ML estimates for known or invented materials (not simulated directly):

With ML-r2SCAN on a learned potential's paths, we obtain for Sn vacancy migration in tetragonal Sn [No. 141] (path: the easiest) a migration barrier of 0.15 eV.
With ML-r2SCAN, we obtain for Ca3Nd2Hf10TaN16 [Pm] a formation energy of -1.81 eV per atom.
With ML-r2SCAN+rVV10, we obtain for Cd2In7BiBr12 [I-4m2] (remark: without LO-TO splitting) a highest zone-center phonon of 183 cm⁻¹.
Calculations on monoclinic Cd$_2$MgWO$_6$ [No. 12] with ML-r2SCAN yield a hole mass of 2.36 m_e.
With ML-r2SCAN, we obtain for cubic Ca$_2$Sn [No. 225] (temperature: 300) a mean lattice thermal conductivity with one isotope of each element at 300 K by the Boltzmann equation in r2SCAN of 5.8 W/(m K).
With ML-r2SCAN, we obtain for tetragonal HfTaSi [No. 129] a phonon-limited resistivity at 300 K of 16.2 μΩ cm.
With ML-r2SCAN+rVV10, we obtain for a stack of two GeS monolayers (remark: this method failed a lab check) a work of separation of 0.461 J/m².
Calculations on Mg31CuO32 [Pm-3m] with ML-r2SCAN+U and HSE06 yield an electronic permittivity of 2.96.